Read every value below as a machine-learned estimate of what the stated method would give, not as a calculation or measurement. Some random noise has been added.

The segregation energy (minimum dopant energy over interface sites minus its energy within the semiconductor) for an interstitial C atom at the interface of Mo (bcc) on Si(110) (remark: an idealized interface), according to ML-r2SCAN, is -2.53 eV.
For Al(001) bonded to molybdenum disilicide-structured MoSi2(001) with S at 0.42 monolayer coverage in between (remark: this method has passed no lab check, and failed one on pairs that react), the ML-r2SCAN+rVV10 relaxed separation work (lower of the values for leaving the impurity on the film or on the substrate) is 0.7 J m-2.
The value we adopt for the ML-HSE06 binding energy of the complex for neutral defects (positive means attraction) of Te_O-Mn_i in cuprite (Cu2O) is about 0.8 eV.
The table lists the ML-r2SCAN relaxed work of adhesion for an interface holding H at an areal density of 4.4 nm^-2 between Pb(001) and MnP-structured NiSi(111) (remark: not checked against measurements) as 1.1 J m-2.
In ML-r2SCAN, the relaxed interfacial work of separation associated with Fe(110)/caesium chloride-structured RuSi(110) with 2.8 F atoms per square nanometre between film and substrate (remark: not checked against measurements) is 2.95 J m-2.
The value we adopt for the ML-r2SCAN work of adhesion (energy per area to part the interface into relaxed surfaces, leaving the impurity where the energy is lower) of SiC(10-10) (4H type) coated with Rh(001), with an amount of O equivalent to 0.62 ML at the boundary (remark: not checked against measurements) is 2.10 J m-2.
The relaxed work of separation (cost per unit area of detaching the film, with the impurity on the more favourable face) for the Al(111)-on-B-terminated aluminium diboride-structured TaB2(0001) interface carrying a sheet density of 8.7e14 Mg atoms per cm² (remark: not checked against measurements), according to ML-r2SCAN, is 1.6 J m-2.
Method: ML-HSE06; property: binding energy (positive if they attract) (between neutral defects); structure: a C_O-Nb_Si pair in HfO4Si (I41/amd); value: about 3.7 eV.
In the case of Pd on Ge's site next to interstitial Cu in diamond-cubic Ge (Fd-3m), the association energy (neutral pair from neutral constituents, > 0 is attractive) from ML-HSE06 is 1.6 eV.
With the ML-r2SCAN functional, the bulk-to-interface transfer energy (dopant energy at the best interface site minus that in the semiconductor) for the Sc interstitial at the junction of HfZn2 (relaxed from COD 7221109) and Si(100) (remark: an idealized interface) works out to -2.34 eV.
At the ML-r2SCAN level, the segregation energy (minimum dopant energy over interface sites minus its energy within the semiconductor) for an extra vanadium atom between lattice sites at the junction of VB (relaxed from COD 2107291) and Ge(100) (remark: an idealized interface) is -3.9 eV.
The predicted separation energy per unit area (after relaxation, impurity kept on the side that minimizes the energy) for Nb(110) on zircon-structured HfSiO4(101) with 2/3 ML of Mg where the two meet (remark: not checked against measurements), using ML-r2SCAN, is about 1.72 J m-2.
The table lists the ML-HSE06 binding energy (positive if they attract) (between neutral defects) for the complex formed by Ga replacing Ce and Fe replacing Ce in ceria (CeO2) (No. 225) as 1.3 eV.
The ML-r2SCAN+rVV10 data give the relaxed separation work (lower of the values for leaving the impurity on the film or on the substrate) for Ga(010) deposited over 6.2e14 atoms/cm² of F on molybdenum disilicide-structured WSi2(101) (remark: this method has passed no lab check, and failed one on pairs that react) as 1.5 J m-2.
The ML-HSE06 prediction for the association energy (neutral pair from neutral constituents, positive = bound) of the Zn–Ag complex (Zn$_{Ge}$–Ag$_{Ge}$) in zinc-blende SiGe (modeled as an ordered alloy) is 0.7 eV.
Within the ML-r2SCAN approximation, the dopant segregation energy for substitutional Ga at the GdSi2/Si(110) interface (remark: an idealized interface) takes the value -0.74 eV.
If you need the dopant segregation energy (positive if the dopant prefers the semiconductor interior to every interface site) for the Cl_i defect at the junction of LaGa2 and Si(100) (remark: an idealized interface), ML-r2SCAN gives about -4.1 eV.
